Machine-learning estimates, not calculations

3C-SiC, O_i defect and one N atom in place of a host C atom on neighbouring sites; ML-HSE06; pair binding energy at total charge +1: 0.3 eV